Estimates, from a fitted model

For each compound: ML-estimated heat conductivity [W/m·K]; ML-estimated enthalpy of formation ΔH_f [eV/atom]
NiInSb, 40 -0.26
CoZrO, 11 -1.84
Mn3Si2S6, 2.9 -0.94
KNiSb, 14 -0.34
Mn0.29Cd0.71Te, 1.8 -0.50
Li2In2Sb3, 1.9 -0.33
AlDy3O6, 3.8 -3.82
Tl3BCl6, 0.32 -1.13
Zr0.87Ti0.13CoSb, 11 -0.77
Ca5Yb8Al2As12, 1.4 -1.30
MnPO3, 3.7 -2.40
Fe6LiH4, 20 -0.06
Bi0.73Sb0.27, 9 -0.01
Ca3Al2F12, 3.8 -4.10
ZrCdNaF7, 1.4 -3.35
Zn0.32Mg0.68S, 4.7 -1.48
GaBr (gallium(I) bromide), 1.2 -0.72
LiY0.2Lu0.8F4, 3.8 -4.03
Mg2Mo3O16Pb3Ti, 1.2 -2.18
YLi3Sb2 (P-3m1), 2.5 -0.91
CoGe3 (Im-3), 16 -0.10
Ti2GdBr3O13, 1.4 -1.43
AgCr4VRb6O18, 0.9 -1.98
RbBC4O8, 1.9 -1.61
Pt2Cu, 65 -0.07
BBi0.2As0.8, 160 0.02
Tb4SnS7, 1.0 -1.98
CdBiOCl2, 0.71 -1.23
Ag2ZrO3, 1.5 -1.91
Mg2Ca3P4 (P2_1/c), 2.8 -1.15
Hf0.8Zr0.2SiO4, 10 -3.55
Be2BaTe3, 2.3 -0.97